Surrogate-model predictions

Task: estimate the ML-predicted r²SCAN+rVV10 result for Pm-3m HoHg(110) on P4/mmm TaRu(101).
Answer: work of separation 3.12 J/m²

Q: What does ML-predicted r²SCAN+rVV10 give for hexagonal MgB₂(101̄0) on top of cubic Rh(110)?
A: The work of separation is 5.81 J/m².

Q: What does ML-predicted r²SCAN+rVV10 give for cubic ZrIr₃(110) on top of tetragonal Ta₃B₂(110)?
A: The work of separation is 5.81 J/m².

Task: estimate the ML-predicted r²SCAN+rVV10 result for cubic ZrC(100) on top of trigonal SrMg₂Bi₂(101̄1) (remark: this method failed a lab check: work of separation).
Answer: work of separation 0.88 J/m²